{"formula": "Zn₀.₃₁₂₅Mg₀.₆₈₇₅S₀.₆₂₅Se₀.₃₇₅/Si₁₋ₓSnₓ (x = 0.03125), pseudomorphic on GaAs(110)", "xc": "ML-HSE06 with spin–orbit coupling", "estimated second layer's gap [eV]": 1.0}
{"formula": "SrCuZn(PO₄)₂", "sg": "P1̄, triclinic", "xc": "ML-r2SCAN+U", "vibrational free energy (50 K) [meV/atom]": 84}